Estimates from a network trained on simulations for possibly hypothetical materials (not calculations)

ML-r²SCAN run on Ca2Nb2O7 (No. 36), Nb_Ca + Ca_Nb antisite pair, charge: 0 finished: energy to exchange two nearby atoms = 2.58 eV
ML-r²SCAN run on SrFe2Ga3 (Cmcm), Ga and Fe on each other's sites, charge: 0 finished: energy to exchange two nearby atoms = 0.89 eV
ML-r²SCAN run on Co5B2N (I4/mcm), B and Co on each other's sites, charge: 0 finished: energy to exchange two nearby atoms = 2.95 eV
ML-r²SCAN run on Y3BiO6 (No. 148), Bi_Y + Y_Bi antisite pair, charge: 0 finished: energy to exchange two nearby atoms = 0.31 eV
ML-r²SCAN run on Sr2B2S2O3 (No. 2), O_S + S_O antisite pair, charge: 0 finished: energy to exchange two nearby atoms = 1.77 eV
ML-r²SCAN run on BaZnSi (P63/mmc), Si and Zn on each other's sites, charge: 0 finished: energy to exchange two nearby atoms = 0.72 eV
ML-r²SCAN run on Ta2Ni (No. 140), Ni_Ta + Ta_Ni antisite pair, charge: 0 finished: energy to exchange two nearby atoms = 2.75 eV
ML-r²SCAN run on RbGdW2O8 (No. 15), W_Gd + Gd_W antisite pair, charge: 0 finished: energy to exchange two nearby atoms = 3.97 eV
ML-r²SCAN run on Mg5GaSn3 (No. 193), Sn_Ga + Ga_Sn antisite pair, charge: 0 finished: energy to exchange two nearby atoms = 0.19 eV
ML-r²SCAN run on FeB4 (P63/mmc), Fe and B on each other's sites, charge: 0 finished: energy to exchange two nearby atoms = 3.10 eV
ML-r²SCAN run on AgGaSe2 (No. 122), Ag_Ga + Ga_Ag antisite pair, charge: 0 finished: energy to exchange two nearby atoms = 1.46 eV
ML-r²SCAN+rVV10 run on ZrMnO3 (No. 148), Mn_Zr + Zr_Mn antisite pair, charge: 0 finished: energy to exchange two nearby atoms = 1.27 eV
ML-r²SCAN+U run on Cr5O9 (No. 2), O_Cr + Cr_O antisite pair, charge: 0 finished: energy to exchange two nearby atoms = 7.01 eV
ML-r²SCAN run on NdAg2Pd9 (P4/mmm), Ag and Nd on each other's sites, charge: 0 finished: energy to exchange two nearby atoms = -0.17 eV
ML-r²SCAN run on C18H18O4 (No. 2), H_C + C_H antisite pair, charge: 0 finished: energy to exchange two nearby atoms = 0.92 eV
ML-r²SCAN run on Mg2GeSiP4 (I-4), Si and Ge on each other's sites, charge: 0 finished: energy to exchange two nearby atoms = 0.05 eV
ML-r²SCAN run on YLa5 (No. 191), Y_La + La_Y antisite pair, charge: 0 finished: energy to exchange two nearby atoms = -0.08 eV
ML-r²SCAN run on Te3GeO8 (I-42m), Ge and Te on each other's sites, charge: 0 finished: energy to exchange two nearby atoms = 2.65 eV
ML-r²SCAN run on GaAl3Sb4 (No. 215), Al_Ga + Ga_Al antisite pair, charge: 0 finished: energy to exchange two nearby atoms = -0.06 eV
ML-r²SCAN run on Ta2V2C3 (No. 12), Ta–V antisite pair, charge: 0 finished: energy to exchange two nearby atoms = 0.35 eV
ML-r²SCAN run on FeAu3 (P4/mmm), Au and Fe on each other's sites, charge: 0 finished: energy to exchange two nearby atoms = 0.10 eV
ML-r²SCAN run on SrCaGe (Pnma), Ca and Sr on each other's sites, charge: 0 finished: energy to exchange two nearby atoms = 0.38 eV
ML-r²SCAN run on BePO2N (No. 4), N_Be + Be_N antisite pair, charge: 0 finished: energy to exchange two nearby atoms = 8.44 eV
ML-r²SCAN run on GaAl2P3 (Cc), Al and Ga on each other's sites, charge: 0 finished: energy to exchange two nearby atoms = 0.00 eV
ML-r²SCAN run on Y6WO12 (No. 148), W_Y + Y_W antisite pair, charge: 0 finished: energy to exchange two nearby atoms = 2.18 eV
ML-r²SCAN run on TiMg (No. 129), Mg_Ti + Ti_Mg antisite pair, charge: 0 finished: energy to exchange two nearby atoms = 1.02 eV
ML-r²SCAN run on ZnGa5 (No. 140), Ga_Zn + Zn_Ga antisite pair, charge: 0 finished: energy to exchange two nearby atoms = 0.16 eV
ML-r²SCAN+U run on Sb2Mg4O9 (No. 55), Sb_Mg + Mg_Sb antisite pair, charge: 0 finished: energy to exchange two nearby atoms = 2.24 eV
ML-r²SCAN+rVV10 run on ZrSeS (P-6m2), S and Se on each other's sites, charge: 0 finished: energy to exchange two nearby atoms = -0.11 eV
ML-r²SCAN run on In7Cu (No. 215), Cu_In + In_Cu antisite pair, charge: 0 finished: energy to exchange two nearby atoms = 0.37 eV
ML-r²SCAN run on CaWO4 (No. 13), W_Ca + Ca_W antisite pair, charge: 0 finished: energy to exchange two nearby atoms = 5.11 eV
ML-r²SCAN run on PbFCl-type LaSF, F_S + S_F antisite pair, charge: 0 finished: energy to exchange two nearby atoms = 2.09 eV